MnZr6Sb2 [No. 189]; ML-r2SCAN; Debye velocity: 3.17 km/s
Co2MoTi3(PO4)6 [R3]; ML-r2SCAN+U shifted to the HSE06 gap; energy at which direct absorption first reaches 1 per micrometre: 1.38 eV
Fe4AgRh5 [No. 123]; ML-r2SCAN; imaginary dielectric function ε2 (interband only) at 1.25 eV: 29.6
ZnMo2Au2 [No. 139]; ML-r2SCAN; R at λ = 550 nm: 61.0 %
Au4Zr [No. 87]; ML-r2SCAN; stiffness coefficient c13: 136 GPa
YZn on top of Ge(001); ML-r2SCAN with HSE06 band edges (remark: this method failed a lab check); p-type Schottky barrier height: 0.39 eV
Zn2CaSb2 [No. 164], lithium replacing calcium; ML-r2SCAN+rVV10 with HSE06 band edges (remark: further charges may be stable); transition level ε(0/-) measured down from the CBM: 0.46 eV
GaCoSr2O5 [No. 46]; ML-r2SCAN+U and HSE06; maximum longitudinal piezoelectric coefficient d33*: 7.8 pC/N